Properties predicted by machine learning (not first-principles results).

Formula; Method; Remark; Effective work function of the metal on the dielectric [eV]
a-HfSiO4–Mg3Ti interface, with 2 O/nm² at the interface; ML-DFT (r2SCAN); "a learned potential made the glass; this method failed a lab check"; 3.73
a-SiO2–Ti3V interface; ML-DFT (r2SCAN); "a learned potential made the glass; this method failed a lab check"; 3.75
a-ZrO2–crystalline Pt3TaN4 interface; ML-DFT (r2SCAN); "a learned potential made the glass; this method failed a lab check"; 4.45
a-ZrO2–Nb3V interface; ML-DFT (r2SCAN); "a learned potential made the glass; this method failed a lab check"; 3.89
a-SiO2–crystalline WC interface; ML-DFT (r2SCAN); "a learned potential made the glass; this method failed a lab check"; 4.24
a-Al2O3–NbLu interface; ML-DFT (r2SCAN); "a learned potential made the glass; this method failed a lab check"; 3.43
a-Al2O3–crystalline Nb3Ir interface; ML-DFT (r2SCAN); "a learned potential made the glass; this method failed a lab check"; 4.14
a-Al2O3–Os3Mg interface; ML-DFT (r2SCAN); "a learned potential made the glass; this method failed a lab check"; 3.54
a-SiO2–Pt3Ti interface; ML-DFT (r2SCAN); "a learned potential made the glass; this method failed a lab check"; 4.68
BaY on amorphous Al2O3 with 4.5 O/nm² between them; ML-DFT (r2SCAN); "a learned potential made the glass; this method failed a lab check"; 3.07
a-HfO2–crystalline TiGa interface, with 2 O/nm² at the interface; ML-DFT (r2SCAN); "a learned potential made the glass; this method failed a lab check"; 3.93
crystalline Ti3AgC4 on amorphous HfO2; ML-DFT (r2SCAN); "a learned potential made the glass; this method failed a lab check"; 3.95